Surrogate-model predictions

ML-predicted r2SCAN run on 3C-SiC, Cr_Si bound to a nearest-neighbour Si vacancy in charge state +2 finished: migration barrier = 6.08 eV
ML-predicted r2SCAN run on α-Al2O3, W in interstitial configuration [+3] finished: kinetic barrier to long-range diffusion = 3.38 eV